Surrogate-model predictions

compound; method; remark; result
Cmcm TiSi2(021) on P-3m1 Pr2O3(01-11); ML-r²SCAN+rVV10; this method failed a lab check: work of separation; work of interfacial separation 1.36 J m⁻²
Au(001) on MgSiN2(100) (β-NaFeO2 structure); ML-r²SCAN+rVV10; this method failed its lab check; work of separation (WoS) 1.54 J m⁻²